{"compound": "Sr7PrZn2In", "space_group": "Pma2", "system": "(013) surface", "method": "an ML model of the study of adsorption in HSE06 (starting from r2SCAN's structures)", "adsorption energy of CO by HSE06 [eV]": -1.71}
{"compound": "amorphous Zn63N24Ge13 oxide", "method": "ML-r²SCAN", "remark": "a learned potential made the glass", "static dielectric constant": 11.4}
{"compound": "BaPt2Zn", "space_group": "R-3m", "method": "ML-r²SCAN", "plasma frequency [eV]": 4.22}
{"compound": "Cu₂BeSnSe₄", "space_group": "I4̄, #82", "system": "Cu-on-Be antisite", "method": "ML-HSE06", "remark": "further charges may be stable", "transition level above valence band (0/-1) [eV]": 0.27}
{"compound": "AgInSnSe₄", "space_group": "Imma, #74", "method": "ML-r²SCAN", "electronic permittivity by r2SCAN": 10.1}
{"compound": "Pbam Ru5Si3(010) on Fm-3m RbCl(100)", "method": "ML-r2SCAN+rVV10 with HSE06 band edges", "remark": "this method failed a lab check", "electron barrier [eV]": 2.17}
{"compound": "Sr₂Ga₂O₅", "space_group": "P2₁/c, #14", "method": "ML-r2SCAN and PBEsol", "static permittivity": 10.8}
{"compound": "K₂Li₂TiO₄(001) slab", "space_group": "P1̄, #2", "system": "from the bulk band edges", "method": "ML-r²SCAN", "ionization energy [eV]": 4.32}
{"compound": "Ru₂Si deposited on InAlP₂(001)", "method": "ML-r²SCAN", "interface energy [J/m²]": 0.73}
{"compound": "Mn2As", "space_group": "P4/nmm", "method": "ML-GGA-PBEsol", "phonon-limited resistivity at 300 K [μΩ cm]": 98}
{"compound": "Al₄In₆O₁₅", "space_group": "R3, #146", "system": "In self-interstitial", "method": "ML-DD-RSH-CAM", "remark": "further charges may be stable", "transition level above valence band (+1/0) [eV]": 5.00}
{"compound": "I4/mmm Ca4As2O(001) on Fm-3m BaF2(110)", "method": "ML-r2SCAN+rVV10", "remark": "this method failed a lab check", "work of separation [J/m²]": 0.74}
{"compound": "amorphous Sb32S33Te16Se19", "method": "ML-r2SCAN+rVV10", "remark": "a learned potential made the glass", "density [g/cm³]": 4.75}
{"compound": "Ca2Zn(PO4)2", "space_group": "C2/m", "system": "(31-2) surface", "method": "ML-r²SCAN", "surface energy [J/m2]": 0.56}
{"compound": "PdAu₂Pb₂", "space_group": "C2/c, #15", "method": "ML-GGA-PBEsol", "energy of formation [eV/atom]": -0.13}
{"compound": "ZrTi₁₂NbRe₄₈", "space_group": "I4, #79", "method": "ML-r²SCAN", "bulk modulus [GPa]": 316}